Estimated by a model fitted to DFT

We ran estimated HSE06 hybrid DFT on an In–Al defect pair (InAs–AlGa) in CuAu-I ordered In₀.₅Ga₀.₅As (ordered alloy phase) and found that its binding energy of the complex for (Al_Ga-In_As)⁻¹ formed from Al_Ga⁰ + In_As⁻¹ (isolated defects minus complex) is 0.06 eV.